Estimates from a network trained on simulations for materials that may not exist (not calculations):

ML-r2SCAN meta-GGA predicts that Mo4ZnRh5 (space group P4/mmm) has a resistivity–mean free path product (ρλ) of 8.2 ×10⁻¹⁶ Ω m².
ML-r2SCAN meta-GGA predicts that ZrMoP2 (space group Imm2) has an imaginary part of the dielectric constant due to interband transitions at 0.5 eV of 29.9.